Machine-learning estimates, not calculations

orthorhombic Pd$_3$B(001)/Th3P4-type Th$_3$Sb$_4$(110) stack; ML-predicted r2SCAN+rVV10 (remark: this method failed a lab check: work of separation); interfacial work of separation: 2.3 J m-2
Tl(0001) on Sb2O3(100) (valentinite structure); ML-predicted r2SCAN+rVV10 (remark: this method failed a lab check: a work of adhesion's change between two substrates); interfacial work of separation: 0.22 J m-2
Pm-3m KTaO3(100) on Fm-3m BaTe(100); ML-predicted r2SCAN+rVV10; interfacial work of separation: 0.3 J m-2
CrSi2-type TaGe$_2$(10$\bar{1}$0)/hexagonal Zn(0001) stack; ML-predicted r2SCAN+rVV10; interfacial work of separation: 2.11 J m-2
Fm-3m LaTe(100) on P-3m1 SrMg2N2(0001); ML-predicted r2SCAN+rVV10 (remark: this method failed a lab check: work of separation); interfacial work of separation: 0.87 J m-2
tetragonal Ti$_5$Te$_4$(110)/monoclinic Ga$_4$GeO$_8$(001) stack; ML-predicted r2SCAN+rVV10 (remark: this method failed a lab check: work of separation); interfacial work of separation: 0.99 J m-2
rhombohedral Ni$_3$Se$_2$(01$\bar{1}$2)/cubic Lu$_2$Ti$_2$O$_7$(110) stack; ML-predicted r2SCAN+rVV10 (remark: this method failed a lab check: work of separation); interfacial work of separation: 0.4 J m-2
PuBr3-type DyCl$_3$(021)/monoclinic PbTi$_3$O$_7$(001) stack; ML-predicted r2SCAN+rVV10; interfacial work of separation: 0.31 J m-2
orthorhombic perovskite SrRuO$_3$(010)/tetragonal Ta$_2$Ni(211) stack; ML-predicted r2SCAN+rVV10; interfacial work of separation: 5.34 J m-2
face-centered cubic Ni(111)/orthorhombic CsCuO(110) stack; ML-predicted r2SCAN+rVV10 (remark: this method failed a lab check: work of separation); interfacial work of separation: 0.54 J m-2
cubic LaRh$_2$(111)/orthorhombic CsS(010) stack; ML-predicted r2SCAN+rVV10 (remark: this method failed a lab check: work of separation); interfacial work of separation: 1.01 J m-2
cubic ScPd$_3$(110)/cubic RuSi(110) stack; ML-predicted r2SCAN+rVV10 (remark: this method failed a lab check: work of separation); interfacial work of separation: 3.8 J m-2
I4/mcm CoSn2(101) on P6/mmm YCu5(10-10); ML-predicted r2SCAN+rVV10; interfacial work of separation: 2.3 J m-2
tetragonal AlInP$_2$(100) [zincblende (110)]/rhombohedral B$_6$P(01$\bar{1}$2) stack; ML-predicted r2SCAN+rVV10; interfacial work of separation: 1.8 J m-2
zircon-type TbAsO$_4$(100)/orthorhombic Ag$_3$PS$_4$(100) stack; ML-predicted r2SCAN+rVV10; interfacial work of separation: 0.64 J m-2
MoO$_2$(010)–Ba(110) interface; ML-predicted r2SCAN+rVV10 (remark: this method has passed no lab check, and failed one on pairs that react); interfacial work of separation: 2.31 J m-2